These calculated values have been blurred a little, so none is exact

We ran approximate HSE06 on Y at a site normally held by Al adjacent to the C_N substitutional defect in wurtzite AlN and found that its CBM-referenced depth of ε(0/-1) is 2.94 eV.
When the Sn_Si substitutional defect immediately neighbouring substitutional Al on the Si site in Si-I is calculated with approximate HSE06 (remark: Al_Si–Sn_Si(0) may not be converged), the E_C − ε(0/-1) is 1.24 eV.
When a La_Hf substitution paired with a W_Hf substitution in Hf0.5Zr0.5O2 in hafnia's polar orthorhombic form, with Hf and Zr in alternate (001) planes is calculated with approximate HSE06, the transition level below conduction band (+2/+1) is 5.21 eV.
We ran approximate HSE06 on the C_N-Mg_B complex in h-BN (remark: C_N–Mg_B(-1) has rearranged away from the named sites; C_N–Mg_B(-2) has rearranged away from the named sites) and found that its ε(-1/-2) measured down from the conduction band edge is 3.27 eV.
When the Ge_Si-H_i pair in low quartz (SiO2) is calculated with approximate HSE06, the charge transition level (+1/-1) below the conduction band minimum is 2.97 eV.
We ran approximate HSE06 on F on O's site next to N on O's site in zircon-type HfSiO4 and found that its +3/+2 level below the conduction band minimum is 6.31 eV.
When C at a S site paired with a Re atom occupying a Mo site in 2H-MoS2 (space group P63/mmc) is calculated with approximate HSE06, the CBM-referenced depth of ε(+1/0) is 1.53 eV.
When H at an interstitial site paired with a single Na atom replacing Cu at nearest-neighbour distance in cuprite Cu2O is calculated with approximate HSE06 (remark: Na_Cu–H_i(-1) is lower with its parts further apart), the ε(0/-1) measured down from the conduction band edge is -0.45 eV.
We ran approximate HSE06 on the V_C-H_i complex in diamond and found that its E_C − ε(0/-1) is 3.44 eV.